ML estimates for known or invented materials.

Task: estimate the ML-r2SCAN result for yttrium monoselenide (P3).
Answer: plasmonic quality −ε1/ε2 at 633 nm 0.4

Task: estimate the ML-r2SCAN+rVV10 result for La2SbSe2O3 (Cmcm).
Answer: plasmonic quality −ε1/ε2 at 633 nm 0.0